Formula	Symmetry	System	Functional	Remark	Result
Na3Ge3H3I4Br8	Imma	-	ML-hybrid DFT (HSE06)	-	predicted band-gap energy 2.35 eV
Pb3Sn	P-4m2	Pb vacancy diffusion, path: the easiest	ML-r2SCAN on a learned potential's paths	-	migration barrier Em 0.31 eV
Ni3Se4	C2/m	-	ML-r2SCAN, from the Fermi surface	-	directionally averaged Drude plasma energy 3.28 eV
Al	P6_3/mmc	Mn as a dilute alloying solute	ML-DFT (r2SCAN)	-	enthalpy of solution from the pure element -0.52 eV
Ac3LaAl2N6	P-1	V(N)	ML-hybrid DFT (HSE06)	further charges may be stable	ε(+1/0) − Ev 2.40 eV
Mg3RhSn2(010)	Immm	-	ML-DFT (r2SCAN)	-	vacuum work function 3.97 eV
SrMgBe4Se6(100)	Cmc2_1	-	ML-DFT (r2SCAN)	-	valence band maximum below the vacuum level 5.85 eV
Sc3InN	R-3m	-	ML-r2SCAN, quasi-harmonic to first order	-	direction-averaged linear expansion coefficient αL(300 K) computed with the r2SCAN functional 9.0 ppm/K